Surrogate-model predictions

| Formula | Method | Remark | Interfacial work of separation [J/m²] |
|---|---|---|---|
| film of cubic ScSe (100) on hexagonal PtSb (101̄0) | ML-predicted r²SCAN+rVV10 | - | 1.13 |
| film of fluorite-type NiSi₂ (111) on trigonal PtSe₂ (0001) | ML-predicted r²SCAN+rVV10 | - | 0.99 |
| film of tetragonal TaO₂ (110) on cubic ScAl₃ (100) | ML-predicted r²SCAN+rVV10 | - | 1.96 |
| film of half-Heusler TaRuSb (100) on tetragonal BaTiO₃ (100) | ML-predicted r²SCAN+rVV10 | - | 1.73 |
| film of D0a TaNi₃ (001) on rhombohedral Pt₂Te₃ (0001) | ML-predicted r²SCAN+rVV10 | - | 1.81 |
| C2/m AlNbO4(20-1) on P-31m BaSb2O6(11-20) | ML-predicted r²SCAN+rVV10 | - | 0.72 |
| Fm-3m TiN(100) on I4/mmm Ca4As2O(101) | ML-predicted r²SCAN+rVV10 | this method failed a lab check: work of separation | 0.83 |
| Re (0001) on an YAlO₃ (010) (orthorhombic perovskite structure) substrate | ML-predicted r²SCAN+rVV10 | this method failed a lab check: a work of adhesion's change between two substrates | 2.03 |
| film of trigonal GaPO₄ (101̄2) on hexagonal AgCoO₂ (0001) | ML-predicted r²SCAN+rVV10 | - | 1.39 |
| film of L21 Co₂FeAl (110) on tetragonal Bi₂O₂Se (103) | ML-predicted r²SCAN+rVV10 | this method failed a lab check: work of separation | 1.62 |
| film of ZrSi2-type HfGe₂ (021) on pyroxene-type BiGaO₃ (010) | ML-predicted r²SCAN+rVV10 | this method failed a lab check: work of separation | 0.39 |
| Fm-3m Co2FeAl(100) on Pnma ZrPtGe(100) | ML-predicted r²SCAN+rVV10 | - | 4.41 |
| film of C40 NbGe₂ (101̄0) on fcc Co (110) | ML-predicted r²SCAN+rVV10 | - | 4.04 |
| film of rhombohedral SbI₃ (0001) on monoclinic LuNbO₄ (221̄) | ML-predicted r²SCAN+rVV10 | - | 0.35 |
| film of tetragonal Cu₂ZnGeSe₄ (001) on orthorhombic Sr₂Sn (001) | ML-predicted r²SCAN+rVV10 | - | 1.22 |
| film of bcc Na (100) on tetragonal CuAu (110) | ML-predicted r²SCAN+rVV10 | - | 1.43 |
| film of hexagonal Zr₃Al₃C₅ (0001) on tetragonal Pd₄S (100) | ML-predicted r²SCAN+rVV10 | - | 3.95 |
| film of hexagonal WN (101̄0) on tetragonal HgCdTe₂ (001) [zincblende (100)] | ML-predicted r²SCAN+rVV10 | this method failed a lab check: work of separation | 0.39 |
| Fd-3m SrPd2(111) on I4/mcm Pt3Ge(211) | ML-predicted r²SCAN+rVV10 | - | 2.79 |
| film of cubic KTaO₃ (100) on trigonal MgI₂ (011̄1) | ML-predicted r²SCAN+rVV10 | - | 0.23 |
| P63/m Ti3Se4(11-20) on P63/mmc AuSn(10-10) | ML-predicted r²SCAN+rVV10 | - | 0.55 |
| film of bcc V (100) on orthorhombic V₃B₄ (001) | ML-predicted r²SCAN+rVV10 | - | 7.01 |
| film of hexagonal Zr (101̄0) on orthorhombic LaRh (001) | ML-predicted r²SCAN+rVV10 | - | 2.78 |
| film of cubic LaSe (100) on tetragonal KGa₃ (112) | ML-predicted r²SCAN+rVV10 | this method failed a lab check: work of separation | 1.14 |